Properties predicted by machine learning for real and hypothetical materials (not first-principles results).

Calculations on monoclinic CoCaAs2O7 [P2_1] with ML-r²SCAN+U yield an elastic stiffness C13 of 54 GPa.

With ML-DFT-r2SCAN, we obtain for Ba2Pd6BiAs [R-3m] an elastic stiffness C13 of 68 GPa.

With ML-DFT-r2SCAN, we obtain for Mg4SF6 [P63mc] an elastic stiffness C13 of 56 GPa.

With ML-DFT-r2SCAN, we obtain for hexagonal Ca3HfSn4Ge2Pt3 [P-62m] an elastic stiffness C13 of 58 GPa.

With ML-r²SCAN+rVV10, we obtain for orthorhombic Sn2Ga6Ir [Amm2] an elastic stiffness C13 of 53 GPa.

Calculations on SrCuSi3 [I4mm] with ML-DFT-r2SCAN yield an elastic stiffness C13 of 49 GPa.

Calculations on tetragonal Mo4YNa5O16 [I4_1/a] with ML-DFT-r2SCAN yield an elastic stiffness C13 of 39 GPa.

Calculations on ScCu11 [I41/amd] with ML-DFT-r2SCAN yield an elastic stiffness C13 of 108 GPa.

With ML-DFT-r2SCAN, we obtain for hexagonal Sr6CoCu2P6Au3 [P-6m2] an elastic stiffness C13 of 36 GPa.

With ML-DFT-r2SCAN, we obtain for GdHfAu4 [P4/mmm] an elastic stiffness C13 of 101 GPa.

Calculations on rhombohedral Cu2MgCa [R-3m] with ML-DFT-r2SCAN yield an elastic stiffness C13 of 25 GPa.

With ML-DFT-r2SCAN, we obtain for tetragonal Co5MnZr2B2 [P4/mbm] an elastic stiffness C13 of 141 GPa.

With ML-DFT-r2SCAN, we obtain for orthorhombic Ga3PdY [Pnma] an elastic stiffness C13 of 69 GPa.

With ML-DFT-r2SCAN, we obtain for monoclinic In3Rh2Zn2 [C2/m] an elastic stiffness C13 of 74 GPa.

With ML-DFT-r2SCAN, we obtain for hexagonal Al9Pd2Ba [P6/mmm] an elastic stiffness C13 of 46 GPa.

With ML-DFT-r2SCAN, we obtain for AgRh4GaSi2 [R-3m] an elastic stiffness C13 of 147 GPa.